Wherever a method is named below, the value is a machine-learned estimate of what it would give, not a calculation or measurement. Some random noise has been added.

With exchange and correlation described by ML-estimated HSE06, the neutral-pair binding energy for a single lithium adatom directly beside copper at a site normally held by Te in monolayer MoTe2 is 0.87 eV.
The relaxed work of separation (impurity left on the energetically preferred surface) for the Pb(001)/NiSi(011) (MnP structure) junction incorporating carbon at an areal density of 7.1 nm^-2 (remark: not checked against measurements), according to ML-estimated r²SCAN, is 0.4 J m-2.
In ML-estimated HSE06, the binding energy of the added interstitial associated with iron at an interstitial site bound to a vacancy whose nearest neighbours include one Zn in diamond cubic Si (Fd-3m) (remark: all defects neutral) is 2.8 eV.
Within ML-estimated r²SCAN, the interfacial segregation energy (energy at the preferred interface site, taking the semiconductor interior as zero) for substitutional magnesium on the Si site sitting between the Zr2Cu film and the Si(001) surface (remark: an idealized interface) comes to about -3.6 eV.
When Cl on O's site next to interstitial C in wurtzite ZnO (P63mc) is treated with ML-estimated HSE06, the binding energy (positive if they attract) (between neutral defects) is 0.5 eV.
Evaluating the relaxed adhesion energy (work per area to split the interface, minimized over which surface keeps the impurity) for Pt(111) bonded to PbF2(111) (fluorite structure) with 6.7e14 atoms/cm² of magnesium in between (remark: not checked against measurements) with ML-estimated r²SCAN gives 1.7 J m-2.
The ML-estimated r²SCAN prediction for the relaxed film-substrate work of separation of the Sn(100)/Mo2B(101) (CuAl2 structure) interface with oxygen at a coverage of 1/4 ML (remark: not checked against measurements) is about 1.7 J m-2.
Going by ML-estimated HSE06, the total binding energy for a monovacancy with one Al and three P substituted in its first shell in germanium (remark: all defects neutral) should be 4.24 eV.
Property: segregation energy (best interface site versus semiconductor bulk, negative values favour pile-up); system: palladium at an interstitial site at the plane of contact between Mo3Si and Si(110) (remark: an idealized interface); ML-estimated r²SCAN value: about -2.26 eV.
The binding energy Eb for neutral pair from neutral constituents (positive means attraction) for the complex formed by germanium replacing gallium and vanadium in an interstitial position in zinc-blende GaSb, according to ML-estimated HSE06, is 0.7 eV.
The ML-estimated HSE06 number for the binding energy of the complex for neutral pair from neutral constituents (isolated defects minus complex) of a complex of an interstitial Pt atom and O-site Sb in alpha-quartz silica is 5.4 eV.
Entry for a vacant site bordered by two Te and two As in substitutional positions in diamond-cubic Ge: ML-estimated HSE06 total binding energy (energy released on assembling the neutral cluster from isolated neutral defects) = 7.6 eV.
The ML-estimated r²SCAN data give the dopant segregation energy for CoSi2 (fluorite type) on Ge(111) with one sulfur atom in place of a host Ge atom at the interface (remark: an idealized interface) as -1.7 eV.
The ML-estimated r²SCAN data give the best-site segregation energy for interstitial lithium placed at the Mo3Ge (A15)-on-SiGe(110) interface (remark: an idealized interface) as -0.4 eV.
Next is a defect pair of a calcium atom occupying a germanium lattice site and the nitrogen interstitial (Ca_{Ge}–N_{i}) in zinc-blende GeSi (an ordered alloy), where ML-estimated HSE06 puts the binding energy (positive if they attract) (between neutral defects) at 2.7 eV.
The short answer is that the ML-estimated HSE06 binding energy (neutral pair from neutral constituents, positive = bound) for a complex of a palladium-for-magnesium substitution and boron at an interstitial site in MgO is 3.6 eV.
